Surrogate-model predictions

Q: What does ML-r2SCAN+rVV10 give for cubic ZnS(110) on top of rhombohedral YOF(0001)?
A: The separation work is 0.3 J m-2.

Q: What does ML-r2SCAN+rVV10 give for monoclinic Pt$_{6}$Si$_{5}$(001) on top of orthorhombic MgTe$_{2}$O$_{5}$(010) (remark: this method failed a lab check: work of separation)?
A: The separation work is 1.2 J m-2.

Q: What does ML-r2SCAN+rVV10 give for cubic VH$_{2}$(110) on top of cubic Ir(111)?
A: The separation work is 4.3 J m-2.

Task: estimate the ML-r2SCAN+rVV10 result for Pmmn CuTe(001) on Fm-3m Au(100).
Answer: separation work 0.9 J m-2

Q: What does ML-r2SCAN+rVV10 give for F-43m SiC(100) on F-43m ScPdSb(110)?
A: The separation work is 3.5 J m-2.

Task: estimate the ML-r2SCAN+rVV10 result for PbFCl-type BaHBr(001) on top of trigonal CaMg$_{2}$As$_{2}$(0001).
Answer: separation work 0.2 J m-2

Task: estimate the ML-r2SCAN+rVV10 result for P-62m Pt2Ge(11-21) on Pm-3m ThRh3(111).
Answer: separation work 3.6 J m-2

Q: What does ML-r2SCAN+rVV10 give for AlB2-type YSi$_{2}$(10$\bar{1}$0) on top of tetragonal Hf$_{3}$Ge$_{2}$(111)?
A: The separation work is 2.9 J m-2.

Q: What does ML-r2SCAN+rVV10 give for P63/mmc CuS(0001) on P-4m2 HgCdTe2(001) [zincblende (100)] (remark: this method failed a lab check: work of separation)?
A: The separation work is 0.5 J m-2.

Task: estimate the ML-r2SCAN+rVV10 result for hexagonal BaAg$_{5}$(10$\bar{1}$0) on top of hexagonal Dy(10$\bar{1}$1).
Answer: separation work 2.2 J m-2

Q: What does ML-r2SCAN+rVV10 give for P63/mmc Ru(0001) on R-3m BaSiF6(11-20) (remark: this method failed a lab check: work of separation)?
A: The separation work is 0.4 J m-2.

Q: What does ML-r2SCAN+rVV10 give for Pbcn W2C(010) on P4/mmm CoPt(100)?
A: The separation work is 4.7 J m-2.

Q: What does ML-r2SCAN+rVV10 give for orthorhombic NiSi(001) on top of tetragonal NbAs(001)?
A: The separation work is 4 J m-2.

Q: What does ML-r2SCAN+rVV10 give for hexagonal Hf(10$\bar{1}$1) on top of C40 NbGe$_{2}$(0001)?
A: The separation work is 3.9 J m-2.

Q: What does ML-r2SCAN+rVV10 give for cubic HfN(100) on top of hexagonal VP(10$\bar{1}$0)?
A: The separation work is 2.3 J m-2.

Q: What does ML-r2SCAN+rVV10 give for orthorhombic YGe(001) on top of cubic BaSnO$_{3}$(110) (remark: this method failed a lab check: work of separation)?
A: The separation work is 2.1 J m-2.

Task: estimate the ML-r2SCAN+rVV10 result for Pnnm PtGe2(110) on I-4 Ti3Ge(110).
Answer: separation work 2.6 J m-2

Q: What does ML-r2SCAN+rVV10 give for scheelite-type SrZnF$_{4}$(001) on top of cubic Ge(110)?
A: The separation work is 0.4 J m-2.

Task: estimate the ML-r2SCAN+rVV10 result for I41md TaAs(101) on P21/m NbSe3(001).
Answer: separation work 1.4 J m-2

Task: estimate the ML-r2SCAN+rVV10 result for tetragonal Mo$_{2}$B(001) on top of cubic NaCl(100) (remark: this method failed a lab check: work of separation).
Answer: separation work 0.5 J m-2

Q: What does ML-r2SCAN+rVV10 give for R32 Ni3Se2(10-11) on I4/mcm Zr2Si(001)?
A: The separation work is 3.3 J m-2.

Q: What does ML-r2SCAN+rVV10 give for Rb2PtCl6(110) on Ag2GeS3(100)?
A: The separation work is 0.2 J m-2.

Task: estimate the ML-r2SCAN+rVV10 result for rhombohedral KLaTe$_{2}$(10$\bar{1}$4) on top of cubic PtP$_{2}$(110).
Answer: separation work 0.7 J m-2

Task: estimate the ML-r2SCAN+rVV10 result for orthorhombic ZrGe$_{2}$(010) on top of NaCl-type HoN(100) (remark: this method failed a lab check: work of separation).
Answer: separation work 1.8 J m-2

Task: estimate the ML-r2SCAN+rVV10 result for P63/mmc Mo2GaC(10-10) on Pm-3m MgAu(100).
Answer: separation work 1.7 J m-2

Q: What does ML-r2SCAN+rVV10 give for orthorhombic CoB(110) on top of cubic LaSe(100)?
A: The separation work is 2.4 J m-2.

Q: What does ML-r2SCAN+rVV10 give for cubic Li$_{2}$S(110) on top of TiSi2-type RuAl$_{2}$(001)?
A: The separation work is 0.9 J m-2.

Task: estimate the ML-r2SCAN+rVV10 result for Fm-3m PtSn2(111) on Fm-3m Pt(111).
Answer: separation work 2.6 J m-2

Task: estimate the ML-r2SCAN+rVV10 result for Zn(0001) deposited on rutile-structured IrO$_{2}$(100) (remark: this method has passed no lab check, and failed one on pairs that react).
Answer: ideal work of separation (W$_{sep}$) 2.5 J m-2

Task: estimate the ML-r2SCAN+rVV10 result for tetragonal Pt$_{3}$Ge(101) on top of hcp Tl(0001).
Answer: separation work 1.9 J m-2

Q: What does ML-r2SCAN+rVV10 give for trigonal TiSe$_{2}$(0001) on top of trigonal Co$_{2}$AlSi$_{2}$(0001)?
A: The separation work is 0.4 J m-2.

Task: estimate the ML-r2SCAN+rVV10 result for tetragonal Mn$_{2}$Au(001) on top of cubic NaBr(100) (remark: this method failed a lab check: work of separation).
Answer: separation work 0.5 J m-2